Compound & Method & Remark & Result \\
\hline
junction between β-In₀.₂₅Ga₁.₇₅O₃ and β-In₀.₅Ga₁.₅O₃ grown on β-AlIn₀.₂₅Ga₀.₇₅O₃(−201) & an ML model of a dielectric-dependent hybrid+SOC & this method failed a lab check & VBO (β-In₀.₂₅Ga₁.₇₅O₃ − β-In₀.₅Ga₁.₅O₃) -0.2 eV \\
junction between β-Al₁.₂₅In₀.₂₅Ga₀.₅O₃ and β-Al₀.₇₅Ga₁.₂₅O₃ grown on β-AlGaO₃(−201) & an ML model of a dielectric-dependent hybrid+SOC & this method failed a lab check & VBO (β-Al₁.₂₅In₀.₂₅Ga₀.₅O₃ − β-Al₀.₇₅Ga₁.₂₅O₃) 0.1 eV \\